Estimates from a network trained on simulations for real and hypothetical materials (not simulated directly):

With ML-HSE06 + spin-orbit coupling, we obtain for the junction between In0.5625Al0.1875Ga0.25As0.8125P0.1875 and GaAs1−xPx (x = 0.5625), (001) orientation, at the in-plane lattice constant of GaAs a predicted band gap of GaAs0.4375P0.5625 of 1.7 eV.

With ML-r2SCAN shifted to the HSE06 gap, we obtain for Ac4N2S3 [C2/m, no. 12] a photon energy at which the direct absorption coefficient reaches 1 μm⁻¹ of 2.7 eV.

With ML-r2SCAN+rVV10, we obtain for YAgSe2 [P-421m] (at 300 K) a phonon frequency at which cumulative κ_lat reaches 50% of the total of 30 cm-1.

Calculations on LaNdO2Te [Cm, no. 8] with ML-r2SCAN yield a maximum TSM electromechanical coupling k² of 13 %.

Calculations on La2Ag2O2SeS [P4mm, no. 99] with ML-r2SCAN yield a predicted lowest direct bandgap of 1.7 eV.

With ML-HSE06, we obtain for Yb2SnGe22S32 [P2_1/c, no. 14] a predicted smallest direct gap including spin–orbit coupling (SOC) of 1.1 eV.

Calculations on a neutral Ir vacancy in La2Ir3In [R-3m] with ML-r2SCAN yield a change in total cell magnetization due to one vacancy of 0.00 μ_B.

Calculations on CdNi4O5 (cadmium nickel oxide) [C2/m, no. 12] with ML-r2SCAN+U yield a volume scaling exponent of the magnetic moment of 0.1.

With ML-r2SCAN, we obtain for intermetallic ZnIn2Pt9Rh12 [P-1, no. 2] a net spin moment of 0.00 μB per atom.

With ML-r2SCAN, we obtain for a neutral O vacancy in Ga2O3 [R-3c] (O-rich) a change in total magnetic moment of 0.0 μ_B.

Calculations on intermetallic Ca2Ru3Ir2Cu4 [Fmmm, no. 69] with ML-r2SCAN yield an interband part of Im ε(ω) at a photon energy of 2 eV of 25.

Calculations on Cs3Ir2Br9 [R-3c] with ML-r2SCAN+rVV10 shifted to the HSE06 gap yield a 589 nm birefringence of 0.04.

With ML-r2SCAN+rVV10, we obtain for C13H12O5 [P2_1, no. 4] an energy separation ΔE to the next valence band of 0.00 eV.

Calculations on the intermetallic Y2Rh2Ga3 (010) surface [C2/m, no. 12] with ML-r2SCAN yield a half the trace of the surface stress tensor (tensile positive) of 1.2 N/m.

Calculations on Dy2Y4GePSe4 [I-4, no. 82] with ML-r2SCAN yield a minimum plasma energy ħω_p of 3.7 eV.

Calculations on Ba3Ca3As2Se4 [P-62m, no. 189] with ML-r2SCAN+rVV10 yield an in-plane (ab) hole effective mass of 1.4 mₑ.